Estimated by a model fitted to DFT

crystal; functional; remark; work of separation [J/m²]
YZn(100)/Pr2O2S(01-11) junction; surrogate r2SCAN+rVV10; this method failed a lab check: work of separation; 1.36
MgAl2C2(0001)/Te(10-10) junction; surrogate r2SCAN+rVV10; -; 0.67
CaO(100)/MgTa2O6(100) junction; surrogate r2SCAN+rVV10; -; 0.58
Th(111)/BaMg2Sb2(10-11) junction; surrogate r2SCAN+rVV10; this method failed a lab check: work of separation; 1.06
MnAs(10-10)/Fe(110) junction; surrogate r2SCAN+rVV10; -; 2.57
MgCu2(100)/Tb(10-10) junction; surrogate r2SCAN+rVV10; -; 2.69
PdAs2(111)/hexagonal CdS(0001)B junction; surrogate r2SCAN+rVV10; this method failed a lab check: work of separation; 1.26
PdHg(110)/InTe(111) junction; surrogate r2SCAN+rVV10; -; 1.47
Sb2Te(0001)/Mo(100) junction; surrogate r2SCAN+rVV10; -; 3.04
CuBS2(101)/RbBr(110) junction; surrogate r2SCAN+rVV10; -; 0.47
P42/mnm MoO2(101) on Pm-3m VIr3(110); surrogate r2SCAN+rVV10; -; 3.29
Tb(0001)/Sr3V2O8(0001) junction; surrogate r2SCAN+rVV10; this method failed a lab check: work of separation; 1.2
Fm-3m VN(100) on Pm-3m UO3(100); surrogate r2SCAN+rVV10; this method failed a lab check: work of separation; 0.92
Tm(0001)/YSi(111) junction; surrogate r2SCAN+rVV10; -; 2.31
tetragonal MoO2(101)/RbAgO(101) junction; surrogate r2SCAN+rVV10; this method failed a lab check: work of separation; 0.54
Ni3Sn4(100)/AlB2-type YSi2(10-10) junction; surrogate r2SCAN+rVV10; -; 2.65
ZnWO4(010)/CsHgF3(110) junction; surrogate r2SCAN+rVV10; -; 0.57
Sb(0001) on TiO2(100) (rutile type); surrogate r2SCAN+rVV10; this method failed a lab check: a work of adhesion's change between two substrates; 0.28
MnBi(10-10)/ZrGe(010) junction; surrogate r2SCAN+rVV10; -; 1.55
MoC(10-11)/Ta5N6(10-10) junction; surrogate r2SCAN+rVV10; -; 4.01
As(0001)/AlP(111)A junction; surrogate r2SCAN+rVV10; this method failed a lab check: work of separation; 0.97
YGe3(001)/Pd3Te2(021) junction; surrogate r2SCAN+rVV10; -; 2.29
Cmc21 WP2(010) on I41/a CaMoO4(101); surrogate r2SCAN+rVV10; this method failed a lab check: work of separation; 0.56
hexagonal NbN(10-10)/BaAg2(011) junction; surrogate r2SCAN+rVV10; -; 1.53
K2PdCl4(201)/PbSb2O6(10-11) junction; surrogate r2SCAN+rVV10; -; 0.41
W5Si3(101)/monoclinic MoO2(10-1) junction; surrogate r2SCAN+rVV10; -; 2.8
LiTl(110)/ScGe2(021) junction; surrogate r2SCAN+rVV10; -; 1.39
P4/nmm InBi(001) on Fm-3m YSb(100); surrogate r2SCAN+rVV10; -; 0.49
Zr2Ni(101)/Rh(100) junction; surrogate r2SCAN+rVV10; -; 5.33
P63/mmc CuS(0001) on P4/mmm TiAl(101); surrogate r2SCAN+rVV10; -; 3.19
PdSe2(001)/tetragonal ZrO2(001) junction; surrogate r2SCAN+rVV10; -; 0.32
Pbam Ti9Se2(100) on Pm-3m TiRu(100); surrogate r2SCAN+rVV10; -; 5.77